Estimates, from a fitted model

For each compound: ML-estimated band gap [eV]; ML-estimated Vickers hardness [HV]; ML-estimated bulk modulus [gigapascals]
ZnRh0.8Cr1.2O4 | 2.30, 1228, 191
EuMgAsO | 0.97, 508, 66
RbB₃As₂S₁₀ | 2.72, 156, 15.9
SrAl1.7Ga0.3O4 | 6.23, 764, 92
K₃P₆N₁₁ | 4.76, 953, 93
Y0.796Sc0.1692In0.0299Eu0.005PO4 | 6.98, 816, 136
RbLuTa2O7 | 4.08, 827, 86
sodium samarium tin selenide (NaSmSn₃Se₅) | 0.94, 138, 42.8
NTeBr | 2.22, 109, 17.4
Mo0.37W0.63S2 | 2.03, 654, 54
CsCeCdSe2.1S0.9 | 2.45, 161, 26.0
barium praseodymium zinc selenide (BaPr₂ZnSe₅) | 1.99, 274, 53
Si₂Au | 0.85, 702, 113
TlAlI4 | 3.61, 60, 10.8
Rb₂SnH₆O₁₂ | 4.23, 107, 24.1
hafnium niobium chloride (Hf₀.₆Nb₀.₄Cl₃) | 1.61, 194, 15.2